# Values estimated by a neural network for known or invented materials (not first-principles results)

Calculations on orthorhombic HfTi4W3 in #62 with ML-r2SCAN yield a formation enthalpy of 0.04 eV/atom.
With ML-r2SCAN, we obtain for Sc2SnTe4 in R-3m a formation enthalpy of -1.04 eV/atom.